Surrogate-model predictions

| compound | theory | remark | work of separation [J m⁻²] |
|---|---|---|---|
| V3S(110) [I-42m]/YPtSb(110) [F-43m] | estimated r2SCAN+rVV10 | this method failed a lab check: work of separation | 2.1 |
| Mo(110) bonded to MoSi-terminated Mo3Si(001) (A15 structure) | estimated r2SCAN+rVV10 | this method has passed no lab check, and failed one on pairs that react | 4.9 |